Surrogate-model predictions

crystal & method & remark & result \\
\hline
Fm-3m Th(111) on P42/mnm CrO2(101) & ML-r2SCAN+rVV10 & - & work of separation (WoS) 4.04 J/m2 \\
cubic SnF$_3$(100) covered by cubic NbO(110) & ML-r2SCAN+rVV10 & this method failed a lab check: work of separation & work of separation (WoS) 2.49 J/m2 \\
cubic SrTiO$_3$(110) covered by cubic BaMoO$_3$(110) & ML-r2SCAN+rVV10 & this method failed a lab check: work of separation & work of separation (WoS) 3.27 J/m2 \\
Pb(001)/Ni$_2$Si(101) stack & ML-r2SCAN+rVV10 & this method has passed no lab check, and failed one on pairs that react & interfacial cleavage energy 1.75 J/m2 \\
trigonal La$_2$O$_2$S(01-11) covered by orthorhombic CaH$_2$(011) & ML-r2SCAN+rVV10 & - & work of separation (WoS) 0.81 J/m2 \\
monoclinic MoO$_2$(10-1) covered by cubic HfIr$_3$(110) & ML-r2SCAN+rVV10 & - & work of separation (WoS) 2.8 J/m2 \\
cubic Li$_2$AgSb(110) covered by orthorhombic Nb$_3$B$_4$(001) & ML-r2SCAN+rVV10 & this method failed a lab check: work of separation & work of separation (WoS) 2.27 J/m2 \\
Be(0001) on Pd2Si(0001) (Fe2P structure) & ML-r2SCAN+rVV10 & this method has passed no lab check, and failed one on pairs that react & interfacial cleavage energy 2.91 J/m2 \\
hexagonal HfB$_2$(11-20) covered by hexagonal Ru(0001) & ML-r2SCAN+rVV10 & - & work of separation (WoS) 4.89 J/m2 \\
Ba(110)/CaF$_2$(111) stack & ML-r2SCAN+rVV10 & this method failed a lab check: a work of adhesion's change between two substrates & interfacial cleavage energy 0.41 J/m2 \\
orthorhombic YF$_3$(010) covered by cubic YbHg(110) & ML-r2SCAN+rVV10 & this method failed a lab check: work of separation & work of separation (WoS) 0.85 J/m2 \\
tetragonal Ba$_2$PbO$_4$(001) covered by cubic CdS(100) & ML-r2SCAN+rVV10 & - & work of separation (WoS) 0.84 J/m2 \\
cubic ScNi$_2$(111) covered by orthorhombic NiB(110) & ML-r2SCAN+rVV10 & - & work of separation (WoS) 3.89 J/m2 \\
tetragonal CuGaSe$_2$(110) covered by cubic HgPo(110) & ML-r2SCAN+rVV10 & this method failed a lab check: work of separation & work of separation (WoS) 0.61 J/m2 \\
Pnnm NiSb2(101) on P-3m1 SnS2(0001) & ML-r2SCAN+rVV10 & this method failed a lab check: work of separation & work of separation (WoS) 0.29 J/m2 \\
hexagonal Tm(0001) covered by cubic RuAl(100) & ML-r2SCAN+rVV10 & - & work of separation (WoS) 5.06 J/m2 \\
Pna21 BeSiN2(100) on P63mc CdSe(10-10) & ML-r2SCAN+rVV10 & - & work of separation (WoS) 1.34 J/m2 \\
cubic HoTl(111) covered by tetragonal CoPt(001) & ML-r2SCAN+rVV10 & - & work of separation (WoS) 3.73 J/m2 \\
cubic ZrRh$_3$(111) covered by tetragonal CuAl$_2$(110) & ML-r2SCAN+rVV10 & - & work of separation (WoS) 4.48 J/m2 \\
P-42m AgIn5Se8(001) on Fd-3m Ge(100) & ML-r2SCAN+rVV10 & - & work of separation (WoS) 0.49 J/m2 \\
tetragonal AgGaSe$_2$(101) covered by tetragonal Ni$_3$P(110) & ML-r2SCAN+rVV10 & this method failed a lab check: work of separation & work of separation (WoS) 1.11 J/m2 \\
I41md NbAs(103) on Fm-3m PrH2(111) & ML-r2SCAN+rVV10 & - & work of separation (WoS) 1.78 J/m2 \\
Ce(111)/diamond-structured C(111) stack & ML-r2SCAN+rVV10 & this method failed its lab check & interfacial cleavage energy 2.15 J/m2 \\
cubic YPt$_2$(110) covered by orthorhombic NiSb$_2$(010) & ML-r2SCAN+rVV10 & - & work of separation (WoS) 2.38 J/m2 \\